Formula, Symmetry, System, Theory, Remark, ε(+1/0) − E_v [eV]
Os₂Si₃, Pbcn, P substituting for Si (P_Si), ML-hybrid DFT (HSE06), further charges may be stable, 1.42
La₁₆SnSi₂₃O₇₂, Cm, vacant O site (Va_O), ML-hybrid DFT (HSE06), further charges may be stable, 3.02